BaSnO₃/KTaₓSb₁₋ₓO₃ (x = 0.5) heterojunction (substrate: LaSc₀.₂₅In₀.₇₅O₃(001)) by an ML model of a dielectric-dependent hybrid with spin–orbit coupling (remark: this method failed a lab check) → barrier height for holes going from the first layer to the second layer -0.16 eV
AlAs (P3̄m1, No. 164), (011̄2) surface by ML-RPBE → RPBE ΔE_ads(*H) 0.59 eV
Sc2Ti2C3 (C2/m), (11-1) surface by ML-DFT (r2SCAN) → electron work function 3.14 eV
SiIn/amorphous Al₂O₃ interface by ML-DFT (r2SCAN) (remark: a learned potential made the glass) → unrelaxed interfacial separation energy per unit area 0.78 J/m2
CsAgMoS4 (I-4) by an ML model of an optimally tuned hybrid with spin-orbit coupling → predicted E_gap 2.60 eV
Ta–Fe–Al glass (62 at.% Ta, 25 at.% Fe and 13 at.% Al) by ML-DFT (r2SCAN) (remark: a learned potential made the glass) → formation energy 0.10 eV per atom
NpRhPbO₆ (P3̄1c, No. 163) by ML-DFT (r2SCAN) → hole effective mass 2.48 m_e
Ga2SiB6 (P6/mmm), (10-11) surface by ML-r2SCAN+rVV10 → electron work function 4.56 eV
Mo₇Pd₆ (R3̄m, No. 166) by ML-DFT (r2SCAN) → formation energy per atom 0.03 eV per atom
Cd₂BeSe₂S (P2₁/m, No. 11) by ML-r2SCAN+rVV10 → Tr(κL)/3 of the isotopically pure material at 300 K (BTE, r2SCAN functional) 3.5 W/(m K)
ZnGd₂O₄ (Pnma, No. 62) by ML-DFT (r2SCAN) → Tr(κL)/3 of the isotopically pure material at 300 K (BTE, r2SCAN functional) 4.5 W/(m K)
Ca₃WO₆(101̄) with a RbF(100) overlayer by ML-r2SCAN+rVV10 with HSE06 band edges → barrier height for holes going from the film to the substrate -2.58 eV
BiScZnMgSe₅ (R3m, No. 160), (112̄0) surface by ML-r2SCAN+rVV10 → valence band maximum below the vacuum level 5.55 eV
Fe–Co–Ta–B glass (61 at.% Fe, 20 at.% Co, 8 at.% Ta and 11 at.% B) by ML-DFT (r2SCAN) (remark: a learned potential made the glass) → formation energy 0.06 eV per atom
Au(001) on MgF2(100) (rutile structure) by ML-r2SCAN+rVV10 with HSE06 band edges → n-type barrier height 3.06 eV
Nb₅Ba₃N₈ (I4/mmm, No. 139) by ML-DFT (r2SCAN) → average linear thermal expansivity at T = 300 K 7.5 10⁻⁶/K